Neural-network predictions for real and hypothetical materials (not first-principles results).

According to ML-r2SCAN with HSE06 band edges, Ir₂Si on AlGaN₂(10-10) (remark: this method failed a lab check) has a Schottky barrier Φn of 1.80 eV.
According to ML-r2SCAN with HSE06 band edges, LaIr₂ on ZnSe(001) (remark: this method failed a lab check) has a Schottky barrier Φn of 0.64 eV.
At the ML-r2SCAN with HSE06 band edges level, Ni₃B on ZnO(10-10) (remark: this method failed a lab check) shows a Schottky barrier Φn of -0.01 eV.
At the ML-r2SCAN with HSE06 band edges level, PtPb₄ on GaSb(100) (remark: this method failed a lab check) shows a Schottky barrier Φn of 0.46 eV.
At the ML-r2SCAN with HSE06 band edges level, IrGa on InAs(001) (remark: this method failed a lab check) shows a Schottky barrier Φn of -0.38 eV.
At the ML-r2SCAN with HSE06 band edges level, Ni₃Ge on N-terminated diamond(111) (remark: this method failed a lab check) shows a Schottky barrier Φn of 0.85 eV.
According to ML-r2SCAN with HSE06 band edges, Ta₂Se on GaN(0001) (remark: this method failed a lab check) has a Schottky barrier Φn of 0.24 eV.
At the ML-r2SCAN with HSE06 band edges level, MgCu2 on AlN(000-1) (remark: this method failed a lab check) shows a Schottky barrier Φn of 2.35 eV.